Approximate values from a learned model for known or invented materials:

1. MgFeRhIr (F-43m), (100) surface: ML-r2SCAN meta-GGA γ_surf 2.34 J m-2
2. GaAlAs2 (P-4m2), Ti on Al's site: ML-r2SCAN with HSE06 band edges (remark: further charges may be stable) trap level Et − Ev (0/-1) 1.54 eV
3. triclinic C11H9N3 (P-1): ML-r2SCAN+rVV10 effective mass of electrons 5.3 m0
4. hexagonal Al3GaZn3 (P6_3/m): ML-r2SCAN meta-GGA E_f 0.11 eV/atom
5. monoclinic BiGdO4 (P2_1/c): ML-r2SCAN meta-GGA compression modulus 134 GPa
6. orthorhombic Ca3Ni2O7 (Cmc2_1): ML-HSE06 hybrid DFT estimated electronic band gap 0.23 eV
7. hexagonal BaSi2Th2Zn (P-6m2), neutral zinc vacancy, under zinc-rich conditions: ML-r2SCAN+rVV10 formation energy E_f 1.36 eV
8. WFeRh2 (I4/mmm), (100) surface: ML-r2SCAN meta-GGA electron work function 4.58 eV